Properties predicted by machine learning:

ML-DFT-r2SCAN predicts that Si0.39Al0.33Ba0.28O1.555 glass (remark: a learned potential made the glass) has a static k value of 8.5.

ML-DFT-r2SCAN gives Ge0.28As0.2Sb0.04Te0.48 glass (remark: a learned potential made the glass) a static k value of 24.4.

ML-DFT-r2SCAN gives Al0.59Zn0.28Sr0.13O1.295 glass (remark: a learned potential made the glass) a static k value of 9.8.

ML-DFT-r2SCAN predicts that Nb0.53Ge0.39Zr0.08O2.265 glass (remark: a learned potential made the glass) has a static k value of 13.5.

ML-DFT-r2SCAN predicts that BAlSiOxNy glass (B:Al:Si = 42:38:20, O:N = 55:45) (remark: a learned potential made the glass) has a static k value of 6.84.

ML-DFT-r2SCAN gives amorphous Nb95Si5 oxynitride with 34% N (remark: a learned potential made the glass) a static k value of 28.9.

ML-DFT-r2SCAN predicts that glassy 69.7HfO₂·12.4Bi₂O₃·18SiO₂ (remark: a learned potential made the glass) has a static k value of 17.8.

ML-DFT-r2SCAN predicts that Al0.87Y0.13O1.5 glass (remark: a learned potential made the glass) has a static k value of 9.8.